an ML model of a dielectric-dependent hybrid + spin-orbit coupling gives the junction between Ca$_{0.5}$Sr$_{0.5}$TiO$_3$ and Ag$_{0.5}$K$_{0.5}$TaO$_3$ on a (001) SrTiO$_3$ substrate (remark: this method failed a lab check) a hole barrier from the first layer into the second of -0.1 eV.
an ML model of a dielectric-dependent hybrid + spin-orbit coupling predicts that the junction between β-Ga$_{1.75}$Al$_{0.25}$O$_3$ and β-In$_{0.5}$Al$_{0.5}$GaO$_3$ on a ($\bar{2}$01) β-Al$_{0.25}$Ga$_{1.75}$O$_3$ substrate (remark: this method failed a lab check) has a hole barrier from the first layer into the second of -0.4 eV.
an ML model of a dielectric-dependent hybrid + spin-orbit coupling predicts that the junction between β-Ga$_{0.75}$Al$_{1.25}$O$_3$ and β-Al$_{1.25}$In$_{0.25}$Ga$_{0.5}$O$_3$ on a (001) β-Al$_{0.25}$Ga$_{1.75}$O$_3$ substrate (remark: this method failed a lab check) has a hole barrier from the first layer into the second of 0.0 eV.
an ML model of a dielectric-dependent hybrid + spin-orbit coupling gives the junction between La$_{0.5}$Bi$_{0.5}$Al$_{0.25}$Sc$_{0.75}$O$_3$ and PbTiO$_3$ on a (001) KTaO$_3$ substrate (remark: this method failed a lab check) a hole barrier from the first layer into the second of -0.3 eV.
an ML model of a dielectric-dependent hybrid + spin-orbit coupling gives the junction between Sr$_{0.5}$Ba$_{0.5}$HfO$_3$ and K$_{0.5}$Ag$_{0.5}$Ta$_{0.25}$Nb$_{0.75}$O$_3$ on a (001) KTaO$_3$ substrate (remark: this method failed a lab check) a hole barrier from the first layer into the second of -0.6 eV.
an ML model of a dielectric-dependent hybrid + spin-orbit coupling gives the junction between PbSnO$_3$ and CaSnO$_3$ on a (001) PrScO$_3$ substrate (remark: this method failed a lab check) a hole barrier from the first layer into the second of 1.2 eV.
an ML model of a dielectric-dependent hybrid + spin-orbit coupling predicts that the junction between KSb$_{0.75}$Ta$_{0.25}$O$_3$ and NaNbO$_3$ on a (001) Ba$_{0.5}$Sr$_{0.5}$TiO$_3$ substrate (remark: this method failed a lab check) has a hole barrier from the first layer into the second of -0.5 eV.
an ML model of a dielectric-dependent hybrid + spin-orbit coupling predicts that the junction between SrSn$_{0.75}$Zr$_{0.25}$O$_3$ and PbSnO$_3$ on a (001) CaHfO$_3$ substrate (remark: this method failed a lab check) has a hole barrier from the first layer into the second of -1.2 eV.
an ML model of a dielectric-dependent hybrid + spin-orbit coupling gives β-Sc1.25Y0.5Ga0.25O3/β-Al1.25Ga0.75O3 on β-Al0.75Ga1.25O3(010) (remark: this method failed a lab check) a hole barrier from the first layer into the second of 0.2 eV.
an ML model of a dielectric-dependent hybrid + spin-orbit coupling predicts that the junction between NaSbO$_3$ and YScO$_3$ on a (001) LSAT substrate (remark: this method failed a lab check) has a hole barrier from the first layer into the second of -1.0 eV.
an ML model of a dielectric-dependent hybrid + spin-orbit coupling gives La0.5Bi0.5InO3/K0.5Ag0.5NbO3 on BaTiO3(001) (remark: this method failed a lab check) a hole barrier from the first layer into the second of 0.4 eV.
an ML model of a dielectric-dependent hybrid + spin-orbit coupling predicts that the junction between Ca$_{0.5}$Ba$_{0.5}$ZrO$_3$ and SrSnO$_3$ on a (001) KTaO$_3$ substrate (remark: this method failed a lab check) has a hole barrier from the first layer into the second of 0.3 eV.